Estimated by a model fitted to DFT

- hexagonal Cr2AlC (0001)/cubic Co2MnGe (100) junction: surrogate r2SCAN+rVV10 ideal work of separation 5.58 J/m²
- hexagonal Cr2AlC (0001)/trigonal GaPO4 (0001) junction: surrogate r2SCAN+rVV10 (remark: this method failed a lab check: work of separation) ideal work of separation 2.42 J/m²